Neural-network predictions for known or invented materials (not calculations)

[ML-r²SCAN+rVV10 with HSE06 band edges] cubic BaO(100)/orthorhombic Bi2Al4O9(010): VBM of BaO relative to Bi2Al4O9 = 1.52 eV
[ML-HSE] amorphous Si67Sc23La10 oxynitride with 27% N (remark: a learned potential made the glass): estimated electronic band gap taking tail states into account = 4.44 eV
[ML-r²SCAN+rVV10 with HSE06 band edges] W(110)/rock salt-structured NaCl(110) stack: n-type Schottky barrier = 2.11 eV
[ML-HSE06 + SOC] MgxZn1−xO (x = 0.375)–GaN heterointerface on In0.25Al0.75N(0001) (remark: this method failed a lab check): CBM of GaN relative to Mg0.375Zn0.625O = -0.22 eV
[ML-DD-RSH-CAM] gold(III) oxide (Fdd2, No. 43), N_O defect (remark: further charges may be stable): (-/0) defect level above the top of the valence band = 2.40 eV
[ML-r²SCAN+rVV10] Ti3CrGa2Ni9 (P-42m, No. 111), (101)-oriented surface: E_vac − E_F = 4.41 eV
[ML-r²SCAN] Al2TaN5 (P-1, No. 2): formation enthalpy = -1.00 eV/atom
[ML-r²SCAN] Mg2SnPoI4 (Cmcm), (010) surface: E_vac − E_VBM = 5.20 eV
[ML-HSE] MnLaVO4(AsO4) (P1, No. 1): estimated E_g = 2.93 eV
[ML-r²SCAN+rVV10 with HSE06 band edges] rhombohedral CuRhO2(01-12)/rhombohedral RbTmO2(10-14) (remark: 4f levels left out): VBM of CuRhO2 relative to RbTmO2 = 1.12 eV
[ML-r²SCAN+rVV10] Al(111)/SiO2(001) (α-cristobalite type) stack (remark: this method failed a lab check): W_sep = 1.60 J m-2
[ML-HSE] YScS3 (Pnma, No. 62), (100)-oriented surface, from the bulk band edges: E_vac − E_VBM = 6.51 eV